Estimated by a model fitted to DFT

Q: What does surrogate HSE06 give for one C atom in an interstitial position immediately neighbouring the C interstitial in cuprite Cu2O (remark: shallow levels aren't counted)?
A: The position of the +2/+1 level above the VBM is 0.01 eV.

Q: What does estimated HSE06 give for a complex of the La_Ga substitutional defect and a single Li atom replacing Ga at nearest-neighbour separation in β-Ga2O3?
A: The binding energy for all-neutral constituents is 1.09 eV.

Q: What does estimated HSE06 give for Mg on Sn's site next to N on O's site in rutile SnO2?
A: The binding energy in the neutral charge state is 1.71 eV.

Task: estimate the ML-predicted HSE06 result for the Cu_W-Si_W complex in 2H-WSe2.
Answer: neutral binding energy 0.46 eV

Q: What does ML-predicted HSE06 hybrid DFT give for a fluorine-on-oxygen substitution complexed with vanadium in an interstitial position in α-quartz silicon dioxide (P3₂21)?
A: The pairing energy ((F(O)-vanadiumᵢ)⁰ formed from F(O)⁻¹ + vanadiumᵢ⁺¹, positive = bound) is 2.37 eV.

Q: What does ML-HSE06 give for Hf_Al with a neighbouring V_Al in the -2 charge state in AlN (wurtzite)?
A: The rate-limiting migration barrier is 2.68 eV.

Task: estimate the ML-HSE06 result for La on In's site next to Ni on In's site in bixbyite In2O3 (remark: shallow levels aren't counted).
Answer: 0/-1 thermodynamic level (from VBM) 1.3 eV

Q: What does estimated HSE06 give for titanium on the silicon site beside chlorine replacing a silicon atom in 4H-SiC?
A: The pair binding energy at total charge -1 is 0.67 eV.

Q: What does ML-HSE06 give for a nearest-neighbor pair of a H_i interstitial and Zn substituting for C in diamond (C)?
A: The binding energy (Fermi level at the conduction band's bottom) is -0.53 eV.

Task: estimate the ML-predicted r2SCAN result for Pd migration by the vacancy mechanism in Si (Fd-3m) (diamond-cubic, on Si's site, paired with a vacancy of Si, charge +1).
Answer: migration energy 1.15 eV

Task: estimate the ML-estimated HSE06 result for the 1NN complex of the Ca_Zr substitutional defect with a vacancy on the Zr sublattice in monoclinic ZrO2 (P21/c).
Answer: binding energy for E_F pinned at mid-gap -0.92 eV

Task: estimate the ML-predicted r2SCAN result for diffusing Ta interstitials in the +2 charge state in BAs (zinc-blende).
Answer: energy barrier for diffusion (excluding formation) 2.8 eV

Q: What does ML-HSE06 give for a complex of a single Sc atom replacing In and the Ag-on-In substitution at nearest-neighbour separation in zinc-blende InP?
A: The defect-pair binding energy for Ag_In(-1) + Sc_In(0) → Ag_In–Sc_In(-1) is 0.04 eV.

Task: estimate the ML-r2SCAN result for C interstitial with charge +2 in GaAs (zinc-blende).
Answer: kinetic barrier to long-range diffusion 0.98 eV

Q: What does ML-HSE06 give for Ca on W's site next to Cd on W's site in 2H-WS2 (remark: shallow levels aren't counted)?
A: The position of the -2/-3 level above the VBM is 1.27 eV.

Q: What does ML-estimated HSE06 give for the As_Te-I_Te complex in zinc-blende CdTe?
A: The energy lowering upon pairing, As_Te(+1) + I_Te(+1) → As_Te–I_Te(+2) is -0.01 eV.

Q: What does estimated HSE06 give for a nearest-neighbor pair of an O_i interstitial and a P atom occupying an O site in A-La2O3?
A: The binding energy (positive if they attract) (P_O(+3) + O_i(-2) → P_O–O_i(+1)) is 2.83 eV.

Task: estimate the surrogate HSE06 result for scandium at a hafnium site paired with interstitial nickel in monoclinic HfO2.
Answer: pair binding energy at total charge -3 -0.07 eV

Task: estimate the ML-HSE06 result for Be at a site normally held by Ga immediately neighbouring Ta on the Ga sublattice in wurtzite GaN (P63mc).
Answer: binding energy in the neutral charge state 3.23 eV

Task: estimate the surrogate HSE06 result for migration of interstitial Co in GaSb (F-43m) (zinc-blende, charge +3).
Answer: migration barrier 0.9 eV

Q: What does estimated r2SCAN give for interstitial Co [+2] in HfSiO4 (zircon-type)?
A: The migration barrier is 0.6 eV.

Q: What does ML-predicted HSE06 hybrid DFT give for interstitial vanadium diffusion in SnO (No. 129) (tetragonal, q=0)?
A: The migration barrier is 1.01 eV.

Task: estimate the ML-predicted HSE06 result for a single Li atom replacing Al and the N_O substitutional defect side by side in sapphire (Al2O3) (remark: shallow levels aren't counted).
Answer: -2/-3 ionization level above the VBM 4.47 eV

Q: What does ML-estimated HSE06 give for the nearest-neighbour configuration of the K_In substitutional defect and Hf at a site normally held by In in InGaZnO4 (P2/m) (an ordered alloy) (remark: shallow levels aren't counted)?
A: The +2/+1 ionization level above the VBM is 0.03 eV.